ML-HSE06 with spin–orbit coupling gives the junction between In0.875Al0.125As and InAs0.4375P0.5625, (001) orientation, at the in-plane lattice constant of InP (remark: this method failed a lab check) a hole barrier from In0.875Al0.125As into InAs0.4375P0.5625 of 0.2 eV.
ML-HSE06 with spin–orbit coupling gives In0.375Al0.625P/Al0.875Ga0.125As on In0.25Al0.75As(001) (remark: this method failed a lab check) a hole barrier from In0.375Al0.625P into Al0.875Ga0.125As of -0.3 eV.
ML-HSE06 with spin–orbit coupling predicts that Zn0.1875Cd0.8125Se/Cd0.25Mg0.75S0.625Se0.375 on InP(001) (remark: this method failed a lab check) has a hole barrier from Zn0.1875Cd0.8125Se into Cd0.25Mg0.75S0.625Se0.375 of 0.9 eV.
ML-HSE06 with spin–orbit coupling predicts that the junction between In0.25Al0.1875Ga0.5625As and In0.25Al0.75As0.875P0.125, (001) orientation, at the in-plane lattice constant of In0.75Ga0.25As (remark: this method failed a lab check) has a hole barrier from In0.25Al0.1875Ga0.5625As into In0.25Al0.75As0.875P0.125 of 0.3 eV.